Estimates from a network trained on simulations for possibly hypothetical materials (not first-principles results):

Calculations on amorphous Si0.38Al0.38Nb0.16P0.08O1.93 with ML-r2SCAN with HSE06's shift (remark: a learned potential made the glass; this method failed a lab check) yield a refractive index at 633 nm of 1.639.
With ML-r2SCAN+U and HSE06, we obtain for V2O3F (C2, No. 5) an infrared intensity sum of 6770 km/mol.